All results below come from a machine-learned surrogate that estimates what the named method would give; none is a calculation or measurement. Some random noise has been added.

ML-DFT-HSE06 puts the binding energy (positive if they attract) (between neutral defects) for a defect pair of vanadium substituting for magnesium and a titanium interstitial defect in rock-salt MgO at 4.9 eV.
Property: bulk-to-interface segregation energy; system: substitutional As on the Ge site sitting between the Hf5Si3 film and the Ge(111) surface (remark: an idealized interface); ML-DFT-r2SCAN value: -1.28 eV.
Within the ML-DFT-HSE06 approximation, the pairing energy (neutral pair from neutral constituents, energy released on pairing) for substitutional P on the S site paired with interstitial B in molybdenite (molybdenum disulfide) (P6_3/mmc, hexagonal) takes the value 2.29 eV.
Evaluating the binding energy E_b (isolated defects minus complex) for neutral defects for C_i-Pd_Ti in rutile TiO2 (P42/mnm) with ML-DFT-HSE06 gives 2.12 eV.
For the interfacial work of separation for the Bi(0001)/LaB6(111) (calcium hexaboride structure) stack with 9.2 F atoms per square nanometre between the layers (remark: this method has passed no lab check, and failed one on pairs that react), the ML-r²SCAN+rVV10 value is about 0.5 J/m2.
As for the B-Sb pair (BW–SbS) in 2H-WS2 (P63/mmc), the binding energy of the complex (> 0 is attractive) for neutral defects with ML-DFT-HSE06 comes out at 1.2 eV.
Here the separation energy per unit area (after relaxation, impurity kept on the side that minimizes the energy) for Mo(110)/V-terminated V3Si(001) (A15 structure) with 8.0 atoms of F per square nanometre between film and substrate (remark: this method has passed no lab check, and failed one on pairs that react) is given by ML-r²SCAN+rVV10 as about 1.7 J/m2.
The segregation energy (final minus initial energy as the dopant leaves the semiconductor interior for the best interface site) that ML-DFT-r2SCAN assigns to an interstitial Mn atom at the boundary between Si(100) and a film of a-SnO2 (remark: an idealized interface; a learned potential made the glass) is about -1.0 eV.
The predicted segregation energy per atom (most stable interface position minus a position inside the semiconductor) for a substitutional C atom in the interfacial region of TiNi2Ga (relaxed from COD 1522461)/Si(111) (remark: an idealized interface), using ML-DFT-r2SCAN, is about 0.6 eV.
Estimated dopant segregation energy (positive if the dopant prefers the semiconductor interior to every interface site) for IrGe (MnP type) on Si(111) with one Fe atom in an interstitial position at the interface (remark: an idealized interface) (ML-DFT-r2SCAN): -0.9 eV.
ML-DFT-HSE06 | a vacancy whose nearest neighbours include two Sn in Si after capturing the Ta interstitial (remark: all defects neutral) | incremental interstitial binding energy | about 1.9 eV
ML-DFT-r2SCAN puts the separation energy per unit area (after relaxation, impurity kept on the side that minimizes the energy) for an overlayer of Cd(0001) on SiC(110) (zinc blende structure) with 1/4 ML of S at the buried interface (remark: not checked against measurements) at 0.88 J/m2.
Next is the Rh(001)/HfO2(101) (tetragonal zirconia structure) interface after the addition of O at an areal density of 8.9 nm^-2 (remark: not checked against measurements), where ML-DFT-r2SCAN puts the relaxed adhesion energy (work per area to split the interface, minimized over which surface keeps the impurity) at 0.73 J/m2.
This section concerns Os(0001)/TiO2(100) (rutile structure) with a sheet density of 8.9e14 N atoms per cm² between film and substrate (remark: this method failed a lab check: a work of adhesion's change between two substrates), whose relaxed work of separation (impurity left on the energetically preferred surface) in ML-r²SCAN+rVV10 is 0.6 J/m2.
